Estimated by a model fitted to DFT

Q: What does estimated HSE give for the complex formed by a substitutional Ge impurity at the C site and a substitutional Sc impurity at the Si site (Ge_C–Sc_Si) in 4H-SiC?
A: The binding energy of the complex ((Ge_C-Sc_Si)^0 from Ge_C^0 + Sc_Si^0, positive if bound) is 0.53 eV.

Q: What does ML-estimated HSE give for interstitial Be next to interstitial O in zinc-blende SiGe (space group F-43m) (an ordered alloy)?
A: The binding energy of the complex (Fermi energy at the conduction band edge, positive if bound) is 0.57 eV.

Task: estimate the ML-estimated HSE result for the complex formed by a substitutional Br impurity at the O site and a substitutional Sc impurity at the Hf site (Br_O–Sc_Hf) in o-HfO2 (space group No. 29).
Answer: binding energy of the complex ((Br_O-Sc_Hf)^2- from Br_O^- + Sc_Hf^-, positive if bound) 0.3 eV

Q: What does ML-estimated HSE give for the complex formed by a substitutional Ga impurity at the B site and a substitutional Si impurity at the As site (Ga_B–Si_As) in c-BAs?
A: The binding energy of the complex ((Ga_B-Si_As)^0 from Ga_B^0 + Si_As^- + h⁺, positive if bound) is 0.05 eV.

Q: What does ML-estimated HSE give for Si on Hf's site next to interstitial Fe in HfSiO4 (space group I41/amd)?
A: The binding energy of the complex ((Si_Hf-Fe_i)^- from Si_Hf^- + Fe_i^0, positive if bound) is 2.14 eV.

Task: estimate the ML-HSE result for the complex formed by a substitutional Mo impurity at the W site and a substitutional Zn impurity at the W site (Mo_W–Zn_W) in 2H-WSe2.
Answer: binding energy of the complex (neutral defects, positive if bound) 0.04 eV

Q: What does ML-predicted HSE give for the complex formed by a substitutional La impurity at the Mg site and Fe in an interstitial position (La_Mg–Fe_i) in rocksalt MgO?
A: The binding energy of the complex ((La_Mg-Fe_i)^- from La_Mg^+ + Fe_i^0 + 2 e⁻, positive if bound) is 0.45 eV.

Task: estimate the estimated HSE result for Ca on Zr's site next to interstitial C in monoclinic ZrO2 (space group P21/c).
Answer: binding energy of the complex ((Ca_Zr-C_i)^- from Ca_Zr^2- + C_i^+, positive if bound) 0.93 eV

Task: estimate the ML-HSE result for the complex formed by a substitutional S impurity at the As site and a vacancy on the Al sublattice (S_As–V_Al) in zincblende AlAs (space group No. 216).
Answer: binding energy of the complex ((S_As-V_Al)^2- from S_As^+ + V_Al^3-, positive if bound) 1.73 eV

Task: estimate the ML-predicted HSE result for Mg on Al's site next to interstitial K in θ-Al2O3 (space group C2/m).
Answer: binding energy of the complex (neutral defects, positive if bound) 6.79 eV

Q: What does ML-estimated HSE give for P on O's site next to S on O's site in beta-Ga2O3 (space group C2/m)?
A: The binding energy of the complex ((P_O-S_O)^- from P_O^- + S_O^0, positive if bound) is 0.06 eV.

Task: estimate the ML-estimated HSE result for the complex formed by a substitutional Fe impurity at the Ga site and Cu in an interstitial position (Fe_Ga–Cu_i) in zincblende GaP.
Answer: binding energy of the complex ((Fe_Ga-Cu_i)^0 from Fe_Ga^- + Cu_i^+, positive if bound) 0.77 eV

Q: What does estimated HSE give for the complex formed by a substitutional La impurity at the B site and a N-on-B antisite defect (La_B–N_B) in h-BN?
A: The binding energy of the complex ((La_B-N_B)^+ from La_B^0 + N_B^+, positive if bound) is 1.67 eV.

Q: What does surrogate HSE give for Cu on Ga's site next to interstitial F in zinc-blende GaAs (space group F-43m)?
A: The binding energy of the complex ((Cu_Ga-F_i)^2- from Cu_Ga^- + F_i^-, positive if bound) is -0.06 eV.

Q: What does ML-HSE give for the complex formed by a substitutional S impurity at the O site and a substitutional W impurity at the In site (S_O–W_In) in bixbyite In2O3 (space group No. 206)?
A: The binding energy of the complex (Fermi energy at mid-gap, positive if bound) is -0.51 eV.

Task: estimate the ML-estimated HSE result for the complex formed by a substitutional Hf impurity at the Al site and a substitutional Mo impurity at the Al site (Hf_Al–Mo_Al) in wurtzite AlN (space group No. 186).
Answer: binding energy of the complex (neutral defects, positive if bound) 1.43 eV